Task: estimate the ML-r2SCAN, quasi-harmonic to first order result for lithium triniobate in No. 14.
Answer: direction-averaged linear expansion coefficient αL(300 K) computed with the r2SCAN functional 10.3 ppm/K

Task: estimate the ML-r2SCAN+rVV10 result for the (10-1) surface of Al3InP4 in P21/c.
Answer: ionization potential (IP) 5.83 eV

Q: What does ML-r2SCAN give for KGa2CuTe2S2 in No. 139?
A: The G is 15.5 GPa.

Q: What does ML-r2SCAN+rVV10 give for phosphorus pentafluoride in No. 26?
A: The effective mass of electrons is 0.75 m_0.

Task: estimate the ML-HSE06 result for Ca2MgMn2ZnNi3F18 in No. 163.
Answer: ε∞ 2.18

Q: What does ML-r2SCAN+rVV10 give for NaLi2CeBi2 in No. 164?
A: The effective mass of electrons is 1.13 m_0.

Task: estimate the ML-HSE06 result for Cs2PbHf2O6 in No. 4.
Answer: estimated E_gap 4.28 eV

Q: What does ML-r2SCAN give for Ba2GeO2S2 in No. 11?
A: The mh is 1.45 m_0.